cubic GeTe(100) on top of monoclinic Al2O3(100)
functional: ML-r2SCAN+rVV10
dipole-induced potential shift at the interface: -0.03 eV

Rb2PtS2(001) on top of CuInS2(110)
functional: ML-r2SCAN+rVV10
dipole-induced potential shift at the interface: -2.96 eV

Fm-3m PrH2(111) on P63/mmc MoSe2(0001), fit 2
functional: ML-r2SCAN+rVV10
dipole-induced potential shift at the interface: -1.55 eV

Li2Te(111) on top of CdCl2(0001), lattice match 2
functional: ML-r2SCAN+rVV10
dipole-induced potential shift at the interface: 0.14 eV

I41/amd Mo2N(001) on F-43m SiC(100)
functional: ML-r2SCAN+rVV10
dipole-induced potential shift at the interface: -2.49 eV

Cu2MgSiS4(010) on top of HfSiO4(100)
functional: ML-r2SCAN+rVV10
dipole-induced potential shift at the interface: 0.12 eV

Al(111) on top of GaP(110)
functional: ML-r2SCAN+rVV10
dipole-induced potential shift at the interface: -0.65 eV

P4/mmm TiAlN2(001) [rock salt (100)] on I-42m Cu2CdGeSe4(001)
functional: ML-r2SCAN+rVV10
dipole-induced potential shift at the interface: -2.70 eV

NbAs(101) on top of GaP(110)
functional: ML-r2SCAN+rVV10
dipole-induced potential shift at the interface: -0.26 eV

NdSF(001) on top of BaSe3(100)
functional: ML-r2SCAN+rVV10
dipole-induced potential shift at the interface: 0.09 eV

Sb(0001) on top of ScF3(110), lattice match 2
functional: ML-r2SCAN+rVV10
dipole-induced potential shift at the interface: -0.88 eV

β-Co(111) on top of Hf2N2S(0001)
functional: ML-r2SCAN+rVV10
dipole-induced potential shift at the interface: 0.76 eV

BiGaO3(100) on top of YTaO4(001)
functional: ML-r2SCAN+rVV10
dipole-induced potential shift at the interface: -1.42 eV

Ba2SnO4(001) on top of Ge(110)
functional: ML-r2SCAN+rVV10
dipole-induced potential shift at the interface: -2.99 eV

Pm-3m KMgF3(100) on P63/mmc BN(0001), fit 2
functional: ML-r2SCAN+rVV10
dipole-induced potential shift at the interface: 0.33 eV

LuPO4(110) on top of Bi2Se3O10(100)
functional: ML-r2SCAN+rVV10
dipole-induced potential shift at the interface: -0.09 eV

SrTa2O6(001) on top of Sn2S3(001)
functional: ML-r2SCAN+rVV10
dipole-induced potential shift at the interface: -0.46 eV

Fm-3m CaTe(100) on F-43m AlP(100)
functional: ML-r2SCAN+rVV10
dipole-induced potential shift at the interface: -1.19 eV

Fm-3m KF(100) on I-42d CuInSe2(110)
functional: ML-r2SCAN+rVV10
dipole-induced potential shift at the interface: -1.90 eV

K2Te(110) on top of Te(10-10), lattice match 2
functional: ML-r2SCAN+rVV10
dipole-induced potential shift at the interface: -1.06 eV

Fm-3m TiN(100) on Pnma Sb2S3(100)
functional: ML-r2SCAN+rVV10
dipole-induced potential shift at the interface: -1.40 eV

Ti2AlC(0001) on top of hexagonal MoTe2(0001)
functional: ML-r2SCAN+rVV10
dipole-induced potential shift at the interface: 0.48 eV

cubic ZrO2(111) on top of YVO4(100)
functional: ML-r2SCAN+rVV10
dipole-induced potential shift at the interface: -0.18 eV

TiN(100) on top of Ba2ZnO3(001)
functional: ML-r2SCAN+rVV10
dipole-induced potential shift at the interface: 1.48 eV